Estimated by a model fitted to DFT

{"compound": "film of cubic Laves phase MgCu2(100) on cubic Cs2SnCl6(110)", "method": "ML-estimated r²SCAN+rVV10", "remark": "this method failed a lab check: work of separation", "interface separation energy [J/m2]": 0.91}
{"compound": "film of L12 NbRh3(111) on cubic RuTe2(100)", "method": "ML-estimated r²SCAN+rVV10", "remark": "this method failed a lab check: work of separation", "interface separation energy [J/m2]": 2.33}